Predictions of a model fitted to DFT for real and hypothetical materials (not first-principles results)

When In6Si2Ni3GeO18 (C2/c, No. 15) is calculated with ML-r2SCAN+rVV10, the net magnetic moment μ is 0.000 μ_B/atom.
When Ca2InGa (Amm2, No. 38) is calculated with ML-DFT-r2SCAN, the interband contribution to ε_2 at 1.5 eV is 24.2.
When Y4Si2Ir3Rh3 (I4mm, No. 107) is calculated with ML-DFT-r2SCAN, the reflectivity (650 nm) is 54.1 %.
When SrCaMg4Ti4O14 (P-1) is calculated with ML-r2SCAN+U, the m_dh* is 5.1 m_0.
When In3Ir2RhO12 (C2/m) is calculated with ML-DFT-r2SCAN, the second-order elastic constant C44 is 82.4 GPa.
We ran ML-DFT-r2SCAN on AuPtCuZn (F-43m) and found that its reflectivity (633 nm) is 65.2 %.
We ran ML-DFT-r2SCAN on RuPd6Ag (P4/mmm) and found that its longitudinal sound velocity v_L is 4.73 km s⁻¹.
When Mg3Mn2Sn3 (P31m, No. 157) is calculated with ML-DFT-r2SCAN, the interband contribution to ε_2 at 3 eV is 17.4.
We ran ML-DFT-r2SCAN on Sr4Pt2AlSi5 (P-6m2) and found that its opaque-surface solar absorptance α_sol is 49.8 %.
We ran ML-r2SCAN shifted to the HSE06 gap on LaCu3S3 (P-31m, No. 162) and found that its direct absorption edge (α = 10 μm⁻¹) is 2.70 eV.
We ran ML-DFT-r2SCAN on PaRhB4 (Pbam, No. 55) and found that its absorption cross section per unit volume of a small sphere in water from 400 to 700 nm is 13.3 μm²/μm³.
When AlSiSn (Pba2, No. 32) is calculated with ML-DFT-r2SCAN, the net magnetic moment μ is 0.000 μ_B/atom.
When a MoP(10-11) (P-6m2) contact on Mg3Sb2(0001) (P-3m1) is calculated with ML-r2SCAN+rVV10 with HSE06 band edges (remark: this method failed a lab check), the Schottky barrier Φ_p is 0.44 eV.
We ran ML-r2SCAN+rVV10 on Y5GeTe5 (C2/m, No. 12) and found that its DOS at the Fermi level is 0.227 per eV per atom.
When FeSi31O64 (C2, No. 5) is calculated with ML-DFT-r2SCAN, the energy advantage of parallel spin alignment over the best alternative arrangement is 1 meV per magnetic atom.
When lithium zirconate (C2/m, No. 12) is calculated with ML-DFT-r2SCAN, the cohesion energy is 5.87 eV atom⁻¹.
We ran ML-DFT-r2SCAN on Sc2Co3Ru (P63/mmc) and found that its minimum unscreened plasma energy over polarizations is 3.06 eV.
We ran ML-DFT-r2SCAN on Nb5As (Cmmm) and found that its ε_1 at 633 nm is -3.2.
When Mn6OMg (P-31c, No. 163) is calculated with ML-DFT-r2SCAN, the longitudinal sound velocity v_L is 5.18 km s⁻¹.
We ran ML-DFT-r2SCAN on Sc4C3 (I4/mmm, No. 139) and found that its cell volume per atom is 14.1 Å³ per atom.
When glassy Si:H (6 at.% H, ρ = 2.272 g/cm³) is calculated with ML-r2SCAN+rVV10 (remark: a learned potential made the glass; the potential biases the coordination), the average coordination number Z is 4.0.
When CsKIn2Sb2 (P3m1, No. 156) is calculated with ML-r2SCAN shifted to the HSE06 gap+SOC, the RI at 589 nm (polarization ⊥ c) is 3.81.
When a SiC2N4(100) (Pn-3m)/Pr2O3(0001) (P-3m1) junction is calculated with ML-r2SCAN+rVV10, the shortest interatomic distance across the interface is 1.58 Å.
When SeCuGe (P4/nmm, No. 129) is calculated with ML-DFT-r2SCAN, the second-order elastic constant C11 is 106 GPa.